Estimates for ideal, clean interfaces

crystal	theory	remark	result
Fm-3m Cu(110) on R-3c Cr2O3(01-12)	ML-r2SCAN+rVV10	this method failed a lab check: work of separation	interface separation energy 1.66 J m-2
AuSn (0001) on top of PdCu3 (110)	ML-r2SCAN+rVV10	-	interface separation energy 2.92 J m-2
YSe (100) on top of Ba2MgWO6 (100)	ML-r2SCAN+rVV10	this method failed a lab check: work of separation	interface separation energy 2.28 J m-2
LaCd (110) on top of LaRh2 (100)	ML-r2SCAN+rVV10	-	interface separation energy 2.82 J m-2
RhSi (111) on top of MgBr2 (0001)	ML-r2SCAN+rVV10	this method failed a lab check: work of separation	interface separation energy 0.63 J m-2
Al3Sc (111)/zircon-type YPO4 (100)	ML-r2SCAN+rVV10	this method failed a lab check: a work of adhesion's change between two substrates	work of interfacial separation per unit area 0.84 J m-2
YRh2 (111) on top of AgCl (100)	ML-r2SCAN+rVV10	this method failed a lab check: work of separation	interface separation energy 2.43 J m-2
RbLuO2 (0001) on top of cubic CdSe (110)	ML-r2SCAN+rVV10	-	interface separation energy 0.31 J m-2
YCu5 (0001) on top of Ag (100)	ML-r2SCAN+rVV10	-	interface separation energy 2.54 J m-2
WS2 (0001) on top of BaAgSb (0001)	ML-r2SCAN+rVV10	-	interface separation energy 0.47 J m-2
Mg (0001)/FeSi-type RhSi (001)	ML-r2SCAN+rVV10	this method has passed no lab check, and failed one on pairs that react	work of interfacial separation per unit area 2.15 J m-2
GaSb (100) on top of CdSiAs2 (101)	ML-r2SCAN+rVV10	-	interface separation energy 0.75 J m-2
Ag2SO4 (011) on top of Ba3V2O8 (01-12)	ML-r2SCAN+rVV10	-	interface separation energy 1.08 J m-2
NbSb2 (001) on top of Ba2NF (0001)	ML-r2SCAN+rVV10	this method failed a lab check: work of separation	interface separation energy 1.06 J m-2
Cmcm Hf3AlN(001) on Im-3m Ta(110)	ML-r2SCAN+rVV10	-	interface separation energy 3.8 J m-2
P6/mmm AlB2(10-11) on P-6m2 TaN(10-10)	ML-r2SCAN+rVV10	-	interface separation energy 2.13 J m-2
Pnma PdSi(101) on P-3m1 SrZn2P2(0001)	ML-r2SCAN+rVV10	this method failed a lab check: work of separation	interface separation energy 1.33 J m-2
Immm V3B4(001) on P42/mnm TaO2(100)	ML-r2SCAN+rVV10	-	interface separation energy 3.29 J m-2
Au (111) on top of Ca2Sn (001)	ML-r2SCAN+rVV10	this method failed a lab check: work of separation	interface separation energy 1.88 J m-2
Pm-3m ScPd3(110) on Pmmn RuB2(110)	ML-r2SCAN+rVV10	-	interface separation energy 3.85 J m-2
Au (111) on top of HfMo2 (111)	ML-r2SCAN+rVV10	-	interface separation energy 4.16 J m-2
V3Sn (100) on top of YCu5 (10-10)	ML-r2SCAN+rVV10	-	interface separation energy 2.99 J m-2
Pnma ZrPtGe(100) on Pmn21 Cu2CdSiS4(010)	ML-r2SCAN+rVV10	this method failed a lab check: work of separation	interface separation energy 1.84 J m-2
PrMg (110) on top of HfGe2 (010)	ML-r2SCAN+rVV10	-	interface separation energy 2.52 J m-2
InF3 (10-14) on top of cubic C (100)	ML-r2SCAN+rVV10	-	interface separation energy 2.18 J m-2
LaMg (110) on top of Si (100)	ML-r2SCAN+rVV10	this method failed a lab check: work of separation	interface separation energy 3 J m-2
FeAl3Si2 (001) on top of KLaS2 (10-14)	ML-r2SCAN+rVV10	this method failed a lab check: work of separation	interface separation energy 1.33 J m-2
Au (100) on top of LiPd (0001)	ML-r2SCAN+rVV10	-	interface separation energy 2.93 J m-2
CrB4 (100) on top of TiB2 (10-11)	ML-r2SCAN+rVV10	-	interface separation energy 4.29 J m-2
Pt (111) on top of Ta3AlC2 (0001)	ML-r2SCAN+rVV10	-	interface separation energy 5.78 J m-2
SrHg (110) on top of Bi2SiO5 (110)	ML-r2SCAN+rVV10	this method failed a lab check: work of separation	interface separation energy 2.04 J m-2
YB4 (100) on top of Pr2O2S (0001)	ML-r2SCAN+rVV10	this method failed a lab check: work of separation	interface separation energy 1.77 J m-2